Estimates, from a fitted model

# ML-estimated T_m [kelvins]
Rb3PrF6 | 1267
Rb3P (P6/mmm) | 891
Ce2Ni2Zn | 1025
P25Ta3Ti9 | 1673
MnTePt | 1293
Co2.55Zn0.45O4 | 1819
F2 | 78.0
LaFe2 | 1260
BaTm2O4 | 2382
Te3Co | 1120
Sc9Pt11 | 1968
Ba3Bi2O2 (R-3m) | 1408
Co3NiF8 | 1328
Cs2SeBr6 | 899
Mg2Fe | 1050
NaEu2Si2ClO10 | 1314